Rough figures, taken from calculations and perturbed at random

compound	symmetry	case	method	remark	ε(+4/+3) above the valence band maximum [eV]
monoclinic HfO2	P21/c	Sc at a Hf site beside a N atom occupying an O site	approximate HSE06	N_O–Sc_Hf(+4) has rearranged away from the named sites; N_O–Sc_Hf(+3) has rearranged away from the named sites	0.59